# Surrogate-model predictions for possibly hypothetical materials (not simulated directly)

At the ML-r²SCANh level, Sn8Ga15NiTe8 (C2, no. 5) shows a site magnetic moment (max.) of 0.7 Bohr magnetons.
According to ML-r²SCAN, WCo2Pt2 (I4/mmm) has a site magnetic moment (max.) of 1.9 Bohr magnetons.
At the ML-r²SCAN+rVV10 level, V32Pt16C21S3 (Cm) shows a site magnetic moment (max.) of 0.4 Bohr magnetons.
According to ML-r²SCAN, Co4Ge3 (P2) has a site magnetic moment (max.) of 1.3 Bohr magnetons.